Estimates, from a fitted model

For each compound: ML-estimated volume per atom [Å³]; ML-estimated energy of formation [eV per atom]; ML-estimated bulk modulus [GPa]
Ca7Ru4Br2O15 is 13.77, -2.32, 110
Sr3Ho2O5Te is 18.76, -3.25, 90
Hf9GeSe4 is 20.1, -0.95, 130
Al2Te4PbS3 is 28.3, -0.59, 26
palladium triphosphide (PdP3) is 16.98, -0.33, 120
FeI2C6H4N2 is 16.46, 0.01, 14
NaGaNiMoS6 is 21.1, -0.79, 33
CaHf(LaO3)2 is 14.49, -3.73, 130
AgGdSn is 23.9, -0.59, 69
MgPbPt2 is 18.04, -0.51, 130
LiCeAlO4 is 11.54, -3.30, 120
Cr2ZnH4O9 is 10.87, -1.43, 42
NaInGe4S10 is 24.1, -0.62, 27
Y1.7Lu0.3O3 is 14.79, -3.93, 150
SnH8SNCl3O5 (space group P-1) is 12.51, -0.94, 17
Sr0.26VPb0.74O2.9 is 13.14, -2.29, 73